ML-r²SCAN+U predicts that Fr2TlGe3F12 [P-1] has an effective mass of electrons of 2.13 m_e.

ML-r2SCAN predicts that Mg3TeO6 [R-3] has an effective mass of electrons of 0.45 m_e.

ML-r2SCAN predicts that Gd3PdGeS7 [P1] has an effective mass of electrons of 5.5 m_e.

ML-r2SCAN predicts that Pb2ScSbO6 [Pa-3] has an effective mass of electrons of 0.49 m_e.

ML-r²SCAN+rVV10 gives Si6H9F15O4 [P-1] an effective mass of electrons of 2.14 m_e.

ML-r2SCAN gives CsVPb6O12 [P21/m] an effective mass of electrons of 1.30 m_e.

ML-r²SCAN+rVV10 predicts that NaLi2P [Fm-3m] has an effective mass of electrons of 0.38 m_e.

ML-r²SCAN+U+rVV10 predicts that C4H17MnN3O10Se [P-1] has an effective mass of electrons of 2.11 m_e.

ML-HSE06 with spin-orbit coupling where it matters, over all directions gives Sr3In2WO9 [P-3m1] an effective mass of electrons of 2.20 m_e.

ML-r2SCAN gives CaHfN2 [R-3m] an effective mass of electrons of 0.30 m_e.

ML-r²SCAN+U+rVV10 predicts that Tl6MnCl8 [Fm-3m] has an effective mass of electrons of 0.41 m_e.

ML-r2SCAN predicts that Ba2Sc2Te5 [C2/c] has an effective mass of electrons of 0.95 m_e.

ML-HSE06 with spin-orbit coupling where it matters, over all directions gives ZnIn2GeAs4 [Pmn2_1] (carriers: electrons) an effective mass of electrons of 0.056 m_e.

ML-r²SCAN+rVV10 predicts that C21H19Br3O4 [P1] has an effective mass of electrons of 9.0 m_e.

ML-r²SCAN+U gives MgMn7V10As7O50 [P21] an effective mass of electrons of 6.5 m_e.

ML-r²SCAN+rVV10 gives VSb2Te4 [R-3m] an effective mass of electrons of 0.42 m_e.

ML-r²SCAN+rVV10 gives Tm2S3 [Pm] an effective mass of electrons of 0.52 m_e.

ML-r²SCAN+rVV10 gives K2SrCdBr6 [R3] an effective mass of electrons of 0.47 m_e.

ML-HSE06 with spin-orbit coupling where it matters, over all directions predicts that GeSb3AuS7 [Pnma] (carriers: electrons) has an effective mass of electrons of 0.50 m_e.

ML-r²SCAN+rVV10 predicts that C9H10ClBrO5S [P-1] has an effective mass of electrons of 6.8 m_e.

ML-HSE06 with spin-orbit coupling where it matters, over all directions gives Rb3NbTeS3 [Pmc2_1] (carriers: electrons) an effective mass of electrons of 1.79 m_e.

ML-r²SCAN+rVV10 gives Ca2SnSe3 [P-3m1] an effective mass of electrons of 0.36 m_e.

ML-r²SCAN+rVV10 predicts that SrCa2I6 [C2/m] has an effective mass of electrons of 0.73 m_e.

ML-r²SCAN+rVV10 predicts that AgCoSe2 [R3m] has an effective mass of electrons of 0.40 m_e.